Estimated by a model fitted to DFT

Formula, Symmetry, Case, Functional, Remark, Result
GaN (gallium(III) nitride), -, V_N-In_Ga associate, surrogate HSE, shallow levels aren't counted, transition level ε(+2/+3) measured from the VBM 0.16 eV
InGaZnO4 (IGZO), P2/m, "W_In-Li_Ga associate, alloy in an ordered configuration", ML-estimated HSE, shallow levels aren't counted, transition level ε(0/+1) measured from the VBM 2.67 eV
polar orthorhombic hafnium dioxide, Pca21, Sn_Hf-F_O associate, estimated HSE, shallow levels aren't counted, transition level ε(−1/+1) measured from the VBM 4.32 eV
θ-aluminium oxide, C2/m, C_i-B_Al associate, ML-predicted HSE, shallow levels aren't counted, transition level ε(+2/+3) measured from the VBM 0.2 eV